Estimated by a model fitted to DFT

TbMg(100) on top of Ir2P(111) was studied in ML-estimated r2SCAN+rVV10, where its work of separation equals 4 J/m².

LiTl(110) on top of β-W(100) was studied in ML-estimated r2SCAN+rVV10, where its work of separation equals 2.5 J/m².

Within ML-estimated r2SCAN+rVV10, P21/m HfSe3(001) on R-3 ZnPdF6(0001) is found to have a work of separation of 0.4 J/m².

Within ML-estimated r2SCAN+rVV10, Mo(110) on top of Pt3Ge(211) is found to have a work of separation of 4.7 J/m².

Fm-3m ScB12(111) on P63mc BeO(0001)A was studied in ML-estimated r2SCAN+rVV10 (remark: this method failed a lab check: work of separation), where its work of separation equals 3.1 J/m².

Within ML-estimated r2SCAN+rVV10, Fm-3m Ag(111) on Cmcm CaAg(111) is found to have a work of separation of 1.8 J/m².

Within ML-estimated r2SCAN+rVV10, Zr3Te(110) on top of GaP(110) (remark: this method failed a lab check: work of separation) is found to have a work of separation of 3.4 J/m².

Within ML-estimated r2SCAN+rVV10, 1T'-MoTe2(001) on top of Na(100) is found to have a work of separation of 0.8 J/m².

Within ML-estimated r2SCAN+rVV10, Co2FeSi(110) on top of InGaN2(100) [wurtzite (11-20)] (remark: this method failed a lab check: work of separation) is found to have a work of separation of 2.7 J/m².

La(001)/antifluorite-type Li2O(110) was studied in ML-estimated r2SCAN+rVV10 (remark: this method failed a lab check: a work of adhesion's change between two substrates), where its work of separation equals 0.9 J/m².

Within ML-estimated r2SCAN+rVV10, P6/mmm YCu5(0001) on Fm-3m ScS(100) is found to have a work of separation of 1.5 J/m².

Fe(110) on top of NaBr(110) was studied in ML-estimated r2SCAN+rVV10 (remark: this method failed a lab check: work of separation), where its work of separation equals 0.6 J/m².

LaPt2(110) on top of Cd(0001) was studied in ML-estimated r2SCAN+rVV10, where its work of separation equals 2.1 J/m².

Within ML-estimated r2SCAN+rVV10, NdTe(100) on top of La2SiO5(010) (remark: this method failed a lab check: work of separation) is found to have a work of separation of 0.8 J/m².

tetragonal GeO2(100) on top of InAs(100) was studied in ML-estimated r2SCAN+rVV10, where its work of separation equals 0.7 J/m².

Within ML-estimated r2SCAN+rVV10, V3Sn(110) on top of PtGe2(110) is found to have a work of separation of 4.4 J/m².